Estimates for ideal, clean interfaces

With ML-r²SCAN+rVV10, we obtain for hexagonal indium nitride (10-10) on tetragonal strontium peroxide (001) an interface separation energy of 0.83 J/m^2. Calculations on tetragonal ditantalum boride (001) on cubic potassium oxide (111) with ML-r²SCAN+rVV10 (remark: this method failed a lab check: work of separation) yield an interface separation energy of 0.7 J/m^2. With ML-r²SCAN+rVV10, we obtain for Fm-3m Pd(111) on Fd-3m MgAl2O4(100) (remark: this method failed a lab check: work of separation) an interface separation energy of 1.39 J/m^2. With ML-r²SCAN+rVV10, we obtain for R-3m PtTe(0001) on P63/m LaBr3(10-10) (remark: this method failed a lab check: work of separation) an interface separation energy of 0.23 J/m^2. Calculations on Fm-3m TaC(100) on Fm-3m ErSb(100) with ML-r²SCAN+rVV10 yield an interface separation energy of 1.3 J/m^2. With ML-r²SCAN+rVV10, we obtain for osmium(0001)/gallium oxide (0001) (corundum type) (remark: this method failed a lab check: a work of adhesion's change between two substrates) a work of interfacial separation per unit area of 1.36 J/m^2. Calculations on Pm-3m SmRh(110) on Pmmm KAuO2(010) with ML-r²SCAN+rVV10 (remark: this method failed a lab check: work of separation) yield an interface separation energy of 0.86 J/m^2. Calculations on osmium(0001)/Nb-terminated aluminium diboride-type niobium diboride (0001) with ML-r²SCAN+rVV10 (remark: this method has passed no lab check, and failed one on pairs that react) yield a work of interfacial separation per unit area of 6.17 J/m^2.